Machine-learning estimates, not calculations

At the ML-r²SCAN+rVV10 level, P-3m1 ZrTe2(0001) on Pm-3m ScAl3(111) shows a work of separation of 0.79 J/m².